This document contains no calculations or measurements, only machine-learned estimates of what each named method would give. Some random noise has been added.

Result for the nearest-neighbour pair of an added Li atom on top of the layer and Sr at a site normally held by Mo in 1L MoS2, ML-estimated HSE06 hybrid DFT level, binding energy (neutral pair relative to its separate neutral parts, positive if bound): about 1.9 eV.
This section concerns a vacancy left by a missing Mo atom and Ni occupying one Te site on neighbouring sites in 1L MoTe2 (remark: all defects neutral), whose binding energy in ML-estimated HSE06 hybrid DFT is about 2.49 eV.
As for a complex of manganese substituting for silicon and hafnium substituting for germanium in zinc-blende SiGe (an ordered alloy), the binding energy (positive if they attract) (between neutral defects) with ML-estimated HSE06 hybrid DFT comes out at about 1.58 eV.
Note that the ML-estimated r2SCAN+rVV10 relaxed separation work (lower of the values for leaving the impurity on the film or on the substrate) for In(101) deposited over B at a dose of 6.0e14 cm^-2 on anti-anatase-structured Mo2N(100) (remark: this method has passed no lab check, and failed one on pairs that react) is 1.9 J m-2.
Q: What is the ML-estimated HSE06 hybrid DFT E$_b$ for neutral pair from neutral constituents (positive = bound) for the yttrium–hydrogen complex (Y$_{Sn}$–H$_{O}$) in rutile tin(IV) oxide? A: 0.9 eV.
For the binding energy of the complex (neutral defects, positive = bound) of a substitutional Br impurity adjacent to interstitial Li (Br_Si–Li_i) in silicon-I, ML-estimated HSE06 hybrid DFT yields about 0.8 eV.
